{"compound": "interface of AlAsP (P content 18.75%) with AlAsSb (Sb content 25%) on GaAs(001)", "method": "ML-HSE06 with spin–orbit coupling", "remark": "this method failed a lab check", "valence band offset (AlAs0.8125P0.1875 relative to AlAs0.75Sb0.25) [eV]": -0.6}
{"compound": "interface of In0.1875Al0.125Ga0.6875As0.625P0.375 with ZnSe on GaAs(001)", "method": "ML-HSE06 with spin–orbit coupling", "remark": "this method failed a lab check", "valence band offset (In0.1875Al0.125Ga0.6875As0.625P0.375 relative to ZnSe) [eV]": 0.7}
{"compound": "interface of Si0.0625Ge0.90625Sn0.03125 with SiGe (Ge content 25%) on GaAs(110)", "method": "ML-HSE06 with spin–orbit coupling", "remark": "this method failed a lab check", "valence band offset (Si0.0625Ge0.90625Sn0.03125 relative to Si0.75Ge0.25) [eV]": 0.5}
{"compound": "interface of GaSb with InGaAs (In content 62.5%) on GaAs(001)", "method": "ML-HSE06 with spin–orbit coupling", "remark": "this method failed a lab check", "valence band offset (GaSb relative to In0.625Ga0.375As) [eV]": 0.9}
{"compound": "interface of AlGaAs (Al content 81.25%) with In0.4375Al0.25Ga0.3125P on Ge(110)", "method": "ML-HSE06 with spin–orbit coupling", "remark": "this method failed a lab check", "valence band offset (Al0.8125Ga0.1875As relative to In0.4375Al0.25Ga0.3125P) [eV]": 0.2}
{"compound": "interface of InAsSb (Sb content 6.25%) with HgCdSe (Hg content 6.25%) on GaSb(110)", "method": "ML-HSE06 with spin–orbit coupling", "remark": "this method failed a lab check", "valence band offset (InAs0.9375Sb0.0625 relative to Hg0.0625Cd0.9375Se) [eV]": 0.8}
{"compound": "interface of InGaAs (In content 12.5%) with AlAsSb (Sb content 68.75%) on Zn0.375Cd0.625Te(001)", "method": "ML-HSE06 with spin–orbit coupling", "remark": "this method failed a lab check", "valence band offset (In0.125Ga0.875As relative to AlAs0.3125Sb0.6875) [eV]": 0.3}
{"compound": "Zn0.5Cd0.5Se/In0.5Al0.5As on InAs(110)", "method": "ML-HSE06 with spin–orbit coupling", "remark": "this method failed a lab check", "valence band offset (Zn0.5Cd0.5Se relative to In0.5Al0.5As) [eV]": -0.6}